Neither calculated nor measured, every value below is a machine-learned model's estimate of what the named method would find. Some random noise has been added.

At the ML-predicted r2SCAN level, the film-substrate work of separation (including relaxation, with the impurity remaining on the surface where it is more stable) for an interface holding F at an areal density of 10.5 nm^-2 between Mo(110) and ScPO4(100) (zircon structure) (remark: not checked against measurements) is about 0.3 J/m².
We report the ML-predicted HSE06 sequential binding energy (energy with which the preformed neutral cluster holds one further neutral interstitial) for the defect in Ge made by adding an interstitial Cu atom to the vacancy-centred Zn2V cluster as 2.7 eV.
For the neutral-pair binding energy of Si (Fd-3m) containing Hf occupying one Si site and Ag on a host lattice site as nearest neighbours, ML-predicted HSE06 yields about 1.0 eV.
Here the relaxed work of adhesion for the Cd(0001)/LaOBr(001) (matlockite structure) stack with 7.0e14 B atoms per square centimetre between the layers (remark: not checked against measurements) is given by ML-predicted r2SCAN as 0.2 J/m2.
ML-predicted r2SCAN best-site segregation energy for an interface between Sr and Si(110) containing Co at an interstitial site (remark: an idealized interface): about -1.71 eV.
For the segregation energy (energy change on moving the dopant from inside the semiconductor to its most stable interface site) of a single Pd interstitial in the interfacial region of PtGa2/Ge(111) (remark: an idealized interface), ML-predicted r2SCAN yields -2.0 eV.
We consider a vacancy decorated with one B and two N on adjacent substitutional sites in germanium, for which the ML-predicted HSE06 cluster binding energy (isolated neutral vacancy and dopants minus the neutral cluster) is 3.6 eV.
Here the relaxed work of adhesion for RuO2(110) (rutile structure) covered first with 5.1 atoms/nm² of H and then with Au(111) (remark: not checked against measurements) is given by ML-predicted r2SCAN as 0.45 J/m2.
